Learned estimates of DFT results for possibly hypothetical materials (not calculations):

## Ag3VS4 (P-43m)
ML-r2SCAN results
conduction-band effective mass: 5.1 m0

## Zr (0001)/α-In2Se3 monolayer (octahedral In down)
ML-r2SCAN+rVV10 results
rigid work of separation: 6.28 J m-2

## V5GaAl2 (I4/mmm)
ML-r2SCAN results
formation energy per atom: -0.26 eV atom⁻¹

## non-crystalline SiAsS (atomic ratio Si:As:S = 16:51:33)
an ML model of a learned potential results
ρ: 3.09 g/cm³

## ordered GeAs2PbSe2.5S2.5 (C2/m)
ML-HSE06+D3 results
predicted Eg: 1.28 eV

## Cd(0001) on Al2O3(11−20) (corundum structure)
ML-r2SCAN+rVV10 with HSE06 band edges results
φBn: 2.55 eV

## V3Sb (100)/NiAl (110) stack
ML-r2SCAN+rVV10 results
remark: this method failed a lab check
work of interfacial separation: 3.26 J m-2

## C7H9SnO (P21)
ML-HSE06 results
predicted Eg: 3.82 eV

## CaMnOSe (I4mm)
ML-r2SCAN results
conduction-band effective mass: 0.78 m0

## CaZn15S16 (Pm), Zn(i) migration, ion charge: 1, path: the easiest
ML-r2SCAN on a learned potential's paths results
migration barrier: 0.64 eV

## Re (0001)/HfS2 monolayer
ML-r2SCAN+rVV10 results
rigid work of separation: 1.43 J m-2

## KTaO3/NaTaO3, (001) orientation, at the in-plane lattice constant of PrScO3
an ML model of a dielectric-dependent hybrid+SOC results
remark: this method failed a lab check
Ec(NaTaO3) - Ec(KTaO3): 0.28 eV

## Cr2PdC (P63/mmc), neutral palladium vacancy defect, palladium-rich environment
ML-r2SCAN results
E_form: 1.72 eV

## non-crystalline SbSeS (atomic ratio Sb:Se:S = 12:43:45)
ML-r2SCAN+D3 results
remark: a learned potential made the glass
predicted Eg excluding tail states: 1.51 eV

## CuAuBi3 (P21/m), (10-1) surface
ML-r2SCAN+rVV10 results
work function: 4.15 eV

## MoYPd5Ge2 (P4/mmm)
ML-r2SCAN results
bulk modulus B: 157 GPa